Estimates, from a fitted model

# ML-estimated lattice constant c [ångströms]; ML-estimated volume per atom [Å³]
Gd0.7Eu0.3VO4 (No. 141) 6.20 13.92
SrH2Si (R-3m) 8.25 16.16
La2Au2Pd (P4/mbm) 4.642 24.2
Ca2PdO4 (I-42d) 8.98 12.30
Yb0.6VBi0.4O4 (No. 141) 7.37 13.49
Pr2TiN2O2 (No. 164) 13.05 13.90
Rb2Mo6O6 (No. 176) 5.51 16.30
HfV2Ge4 (No. 139) 6.89 15.51